Estimated by a model fitted to DFT

compound; functional; remark; separation work [J/m2]
tetragonal HfO₂ (001) with a NbGe₂ (0001) overlayer; estimated r2SCAN+rVV10; this method failed a lab check: work of separation; 1.5
MgAl₂C₂ (0001) with a Ba₂ZnN₂ (001) overlayer; estimated r2SCAN+rVV10; -; 1.13